Machine-learning estimates, not calculations

- film of TiSe2(0001) [P-3m1] on CdCl2(0001) [R-3m]: ML-predicted r²SCAN+rVV10 (remark: this method failed a lab check: work of separation) ideal work of separation (W_sep) 0.22 J m⁻²
- film of V5Si3(101) [I4/mcm] on IrO2(101) [P42/mnm]: ML-predicted r²SCAN+rVV10 ideal work of separation (W_sep) 4.96 J m⁻²
- film of Ta2N(10-10) [P-31m] on TiSb2(112) [I4/mcm]: ML-predicted r²SCAN+rVV10 ideal work of separation (W_sep) 3.31 J m⁻²
- film of SiS2(010) [Ibam] on As2Te3(001) [C2/m]: ML-predicted r²SCAN+rVV10 ideal work of separation (W_sep) 0.22 J m⁻²
- film of FeAl6(001) [Cmcm] on MgTi2O5(001) [Cmcm]: ML-predicted r²SCAN+rVV10 (remark: this method failed a lab check: work of separation) ideal work of separation (W_sep) 1.41 J m⁻²
- film of TiH2(101) [I4/mmm] on LaCu2(10-10) [P6/mmm]: ML-predicted r²SCAN+rVV10 ideal work of separation (W_sep) 1.85 J m⁻²
- film of SrGa4(101) [I4/mmm] on CoSn2(100) [I4/mcm]: ML-predicted r²SCAN+rVV10 ideal work of separation (W_sep) 1.55 J m⁻²
- film of BaAg2(011) [Imma] on Ag3Sn(021) [Pmmn]: ML-predicted r²SCAN+rVV10 ideal work of separation (W_sep) 1.41 J m⁻²